A machine-learned model estimated all of the following values to approximate the stated functional; they are not calculations or measurements. Some random noise has been added.

Estimated binding energy (drop in energy from two distant neutral defects to one neutral pair) for bulk 2H-WS2 containing substitutional C on the W site and a vacancy on the S sublattice as nearest neighbours (ML-predicted HSE06): 1.5 eV.
The ML-predicted HSE06 value of the defect-pair binding energy (all species neutral, positive for attraction) for a complex of one S atom in place of a host N atom and Se on the N sublattice at nearest-neighbour separation in wurtzite AlN is 0.5 eV.
Based on ML-predicted HSE06, the defect-pair binding energy for substitutional F on the O site paired with a single O vacancy at nearest-neighbour distance in rutile GeO2 (remark: all defects neutral) is estimated at -0.4 eV.
Turning to Hf occupying one Al site in the first coordination shell of one Cl atom in place of a host N atom in AlN, the ML-predicted HSE06 binding energy (energy released when two neutral defects form a neutral pair) amounts to 0.6 eV.
Note on Ag at an interstitial site and the Mn_In substitutional defect side by side in zinc-blende InP: neutral-pair binding energy with ML-predicted HSE06 is about 0.46 eV.
With exchange and correlation described by ML-predicted HSE06, the pair binding energy for a single Ga vacancy in the first coordination shell of substitutional Nb on the Ga site in β-Ga2O3 (remark: all defects neutral) is 5.2 eV.
The short answer is that the ML-predicted HSE06 neutral-state binding energy for the Ta_i defect in the first coordination shell of Cd on the B sublattice in BN (F-43m) is 4.22 eV.
ML-predicted HSE06 puts the defect-pair binding energy for a vacancy on the O sublattice in β-Ga2O3 after capturing a single Ni interstitial (remark: all defects neutral) at about 2.04 eV.
The binding energy (energy released when two neutral defects form a neutral pair) obtained with ML-predicted HSE06 for a single vacancy in diamond after capturing a single Li interstitial is 5.72 eV.
The ML-predicted HSE06 result for the neutral-pair binding energy (positive when the pair is more stable than its separate neutral parts) of the first-neighbour pair formed by a single O interstitial and As substituting for Ge in GeO2 (P42/mnm) is 1.6 eV.
ML-predicted HSE06 puts the binding energy (cost of moving the two defects far apart, all species neutral) for interstitial Nb and the Cl_N substitutional defect on neighbouring sites in bulk hexagonal BN at about 2.58 eV.
For Pd at a site normally held by In with one Zr atom in an interstitial position as its nearest neighbour in InP, the ML-predicted HSE06 defect binding energy (pair and separate parts all uncharged, positive means bound) is 2.0 eV.
In the ML-predicted HSE06 description of the nearest-neighbour pair of the vanadium-on-Sn substitution and Re occupying one Sn site in SnO2, the pair binding strength (energy by which the neutral pair lies below its separate neutral constituents) is about 2.2 eV.
Property: neutral-pair binding energy; system: the N adatom and a single S atom replacing Se in adjacent positions in the monolayer MoSe2 lattice; ML-predicted HSE06 value: -0.15 eV.
